Estimates from a network trained on simulations (not calculations)

| Formula | Symmetry | Functional | Remark | Estimated E$_{gap}$ [eV] |
|---|---|---|---|---|
| NdTm$_7$Cl$_8$O$_8$ | P2$_1$2$_1$2$_1$ | ML-HSE06 | 4f levels left out | 6.2 |
| Ba2Ac3Ga3Te2Se13 | R3m | ML-HSE06 | - | 1.4 |
| Fr$_3$ReH$_8$ | I-42m | ML-HSE06 | - | 2.9 |
| InAgBi$_4$Se$_8$ | C2 | ML-HSE06 | - | 0.9 |
| PtFeTeO$_6$ | I4/mmm | ML-HSE06 | - | 0.6 |
| Na$_9$Nb$_3$Ga$_2$Se$_{14}$ | I222 | ML-HSE06 | - | 1.6 |
| Sr$_5$Ta$_4$O$_{15}$ | P6$_3$mc | ML-HSE06 | - | 4.6 |
| Pt2As3 | R-3m | ML-HSE06 | - | 0.0 |
| BeZnNi$_2$O$_5$ | I4/m | ML-HSE06 | - | 1.6 |
| La$_2$Ag$_2$Ga | C2/m | ML-HSE06 | - | 0.0 |
| ScSb$_2$S$_4$ | Fdd2 | ML-HSE06 | - | 0.0 |
| AgK3N4O12 | R-3c, rhombohedral | ML-GW (G0W0 from r²SCAN) | - | 6.0 |
| Be4Ni3IrRh2 | Imma | ML-HSE06 | - | 0.0 |
| Ag2Y2Te3S | C2 | an ML model of an optimally tuned hybrid with spin-orbit coupling | - | 1.7 |
| CuNi$_2$Se$_4$ | Fd-3m | ML-HSE06 | - | 0.0 |
| La$_2$Al$_2$I | P6$_3$/mmc | ML-HSE06 | - | 0.0 |
| Ga$_6$Si$_2$GeTe$_3$ | Cmc2$_1$ | ML-HSE06 with spin-orbit coupling | - | 1.0 |
| LaMg2VN4 | Pmn21 | ML-HSE06 | - | 3.3 |
| HgBe$_4$I$_{10}$ | P1 | ML-HSE06 | - | 3.4 |
| ZnSc$_2$Se$_4$ | Fd-3m | an ML model of an optimally tuned hybrid with spin-orbit coupling | - | 1.3 |
| MgGaPS | R3m | ML-HSEsol | - | 2.7 |
| K$_2$NaMnF$_6$ | Fddd | ML-HSE06 | - | 3.8 |
| YCl$_2$F$_5$ | P2$_1$/m | ML-HSE06+D3 | - | 4.0 |
| Co$_8$TiSe$_{18}$ | P6$_3$/m | ML-HSE06 | - | 0.0 |
| SiGePd2S6 | C2/m | ML-HSE06 | - | 2.0 |
| Ge$_2$GaCl$_8$ | Cm | ML-HSE06 | - | 3.1 |
| PtMo(NH3)4O4 | I41/amd | ML-HSE06 | - | 4.2 |
| CoCrMnO$_6$ | P4$_2$nm | ML-HSE06 | - | 1.2 |
| ZnSbCl$_7$ | P4$_2$/mmc | ML-HSE06 | - | 2.4 |
| LaScC$_2$ | P312 | ML-HSE06 | - | 0.0 |
| BaCaYSbO$_6$ | P-1 | ML-HSE06 | - | 5.7 |
| BiCa$_2$MnO$_6$ | R3 | ML-HSE06 | - | 1.1 |